Estimates for ideal, clean interfaces

ZnSnAs2(110)/Pr2O2Te(103) interface by ML-estimated r²SCAN+rVV10 -> work of separation 0.76 J/m²
Zr3AlN(021)/SiO2(001) (P41212) interface by ML-estimated r²SCAN+rVV10 (remark: this method failed a lab check: work of separation) -> work of separation 2.67 J/m²
YB2(11-20)/TiIr3(111) interface by ML-estimated r²SCAN+rVV10 -> work of separation 3.63 J/m²
YGa2(10-11)/NiAl(110) interface by ML-estimated r²SCAN+rVV10 -> work of separation 2.46 J/m²
Ti5Si4(001)/CdTe(110) interface by ML-estimated r²SCAN+rVV10 (remark: this method failed a lab check: work of separation) -> work of separation 1.45 J/m²
TiP2S6(100)/BaTe2(101) interface by ML-estimated r²SCAN+rVV10 -> work of separation 0.28 J/m²
Ta2C(0001)/TbMg(111) interface by ML-estimated r²SCAN+rVV10 -> work of separation 2.86 J/m²
Sn(110)/Y2C(0001) interface by ML-estimated r²SCAN+rVV10 -> work of separation 2.39 J/m²
Fd-3m MgAl2O4(110) on Fm-3m KH(110) by ML-estimated r²SCAN+rVV10 -> work of separation 1.01 J/m²
orthorhombic BaTiO3(010)/Nb2Se9(010) interface by ML-estimated r²SCAN+rVV10 -> work of separation 0.67 J/m²
CuPd(110) bonded to Ta3N5(110) (pseudobrookite structure) by ML-estimated r²SCAN+rVV10 (remark: this method failed its lab check) -> work of separation 1.82 J/m²
KTbS2(10-14)/BaMg2As2(0001) interface by ML-estimated r²SCAN+rVV10 -> work of separation 0.83 J/m²
HfC(100)/TaB(010) interface by ML-estimated r²SCAN+rVV10 -> work of separation 6.05 J/m²
Sn(100)/MgSb2O6(001) interface by ML-estimated r²SCAN+rVV10 (remark: this method failed a lab check: work of separation) -> work of separation 1.75 J/m²
Co2MnSn(111)/BaZrO3(110) interface by ML-estimated r²SCAN+rVV10 (remark: this method failed a lab check: work of separation) -> work of separation 1.83 J/m²
Ti2AlC(0001)/CaZn2P2(10-11) interface by ML-estimated r²SCAN+rVV10 (remark: this method failed a lab check: work of separation) -> work of separation 2.29 J/m²
Im-3m W(110) on Pnma BaH2(100) by ML-estimated r²SCAN+rVV10 (remark: this method failed a lab check: work of separation) -> work of separation 2.01 J/m²
Nb(100)/KI(100) interface by ML-estimated r²SCAN+rVV10 (remark: this method failed a lab check: work of separation) -> work of separation 0.55 J/m²
PtIn2(110)/LaMg3(110) interface by ML-estimated r²SCAN+rVV10 -> work of separation 2.08 J/m²
I4/mcm Ta5Ge3(110) on Fm-3m K2Te(111) by ML-estimated r²SCAN+rVV10 (remark: this method failed a lab check: work of separation) -> work of separation 0.76 J/m²
SrTl(110)/Ag(111) interface by ML-estimated r²SCAN+rVV10 -> work of separation 1.64 J/m²
P2/c ScTaO4(010) on I-42d CuInSe2(101) by ML-estimated r²SCAN+rVV10 -> work of separation 0.59 J/m²
YSi(010)/Li(100) interface by ML-estimated r²SCAN+rVV10 -> work of separation 1.19 J/m²
P63/mmc Ti(0001) on Pm-3m YB6(110) by ML-estimated r²SCAN+rVV10 -> work of separation 4.6 J/m²